ML-r2SCAN+U+rVV10 gives the thallium chromium fluoride Tl2CrF6 [P-3m1] (T/K = 300) an isotope-pure lattice thermal conductivity (LTC) of 0.74 W/m·K. ML-DFT-r2SCAN predicts that Cs2MnWN4 [Cmc21] (temperature: 300) has a Tr(κL)/3 of the isotopically pure material at room temperature (BTE, r2SCAN functional) of 2.99 W/m·K. ML-r2SCAN+rVV10 gives Ga2S2Te [I41md] a Tr(κL)/3 of the isotopically pure material at room temperature (BTE, r2SCAN functional) of 4.8 W/m·K. ML-r2SCAN+rVV10 predicts that the barium magnesium sulfide Ba4MgS5 [R-3m] (T/K = 300) has an isotope-pure lattice thermal conductivity (LTC) of 2.01 W/m·K. ML-r2SCAN+rVV10 gives Ga2S5Sr4Te2 [P4/mbm] (T/K = 300) an isotope-pure lattice thermal conductivity (LTC) of 1.85 W/m·K. ML-r2SCAN+U predicts that CoNb3O24P6 [P1] (T/K = 300) has an isotope-pure lattice thermal conductivity (LTC) of 1.35 W/m·K. ML-r2SCAN+rVV10 predicts that CdRb2Se4Si [Pca21] (temperature: 300) has a Tr(κL)/3 of the isotopically pure material at room temperature (BTE, r2SCAN functional) of 0.42 W/m·K. ML-r2SCAN+U+rVV10 predicts that C2FeO6Rb [R3] (T/K = 300) has an isotope-pure lattice thermal conductivity (LTC) of 2.15 W/m·K. ML-r2SCAN+rVV10 gives the calcium tin arsenide Ca4SnAs4 [P-43n] (T/K = 300) an isotope-pure lattice thermal conductivity (LTC) of 1.68 W/m·K. ML-DFT-r2SCAN gives aluminum orthoniobate (AlNbO4) [I41md] a Tr(κL)/3 of the isotopically pure material at room temperature (BTE, r2SCAN functional) of 6.4 W/m·K. ML-r2SCAN+rVV10 predicts that Sr2MoSe3O10 [Pm] (at 300 K) has an isotope-pure lattice thermal conductivity (LTC) of 1.30 W/m·K. ML-DFT-r2SCAN gives intermetallic K2RbAl2Bi3 [Cmcm] (T/K = 300) an isotope-pure lattice thermal conductivity (LTC) of 0.66 W/m·K.